| Formula | Space group | Theory | ε2^inter(5 eV) |
|---|---|---|---|
| Ti₈Mg₅B₄ | Cmmm | ML-r²SCAN | 7.2 |
| TiHf₄Ru₅ | P4/mmm | ML-r²SCAN | 14 |
| LaNi₂Al₂ | P4/nmm | ML-r²SCAN | 6.5 |
| La₂Ir₄ZnPt₃ | R3 | ML-r²SCAN | 8.2 |
| Ba₂In₅Ga₃ | P4̄m2 | ML-r²SCAN | 4.3 |
| Ti2VRh | P4/mmm | ML-r²SCAN | 11 |
| ScIrAl₅ | P2/m | ML-r²SCAN | 10 |
| Ca₅MgCu₁₆Sn₆Ge₃ | Pmmn | ML-r²SCAN | 6.6 |